Estimated by a model fitted to DFT

Formula & Case & Method & Result \\
\hline
4H-SiC & 0 state of Hf substituting Si and migrating via a Si vacancy & surrogate HSE06 & hopping barrier for long-range diffusion 5.61 eV \\
fluorite CaF2 & Ge on Ca moving with a neighbouring V_Ca in charge state -2 & ML-r2SCAN & migration enthalpy 1.76 eV \\